ML estimates for known or invented materials.

We ran ML-DD-RSH-CAM on a $\mathrm{Nb_{In}}$ center in ordered In$_{0.25}$Al$_{0.75}$Sb (I$\bar{4}$2m, #121) (remark: further charges may be stable) and found that its acceptor level (0/−1) above E$_v$ is 1.20 eV.
When Hf$_2$Ti$_5$Al$_2$B$_4$N$_6$ (I4mm, #107) is calculated with ML-DFT (r2SCAN), the direction-averaged coefficient of linear thermal expansion (CLTE) at 300 K is 6.8 10⁻⁶/K.